Hf10Al3Co4Hg3 [I-4] by ML-r²SCAN -> reflectance at the dip minimum 49.6 %
Sm2PdCu [P21/m] by ML-r²SCAN -> reflectance at the dip minimum 40.3 %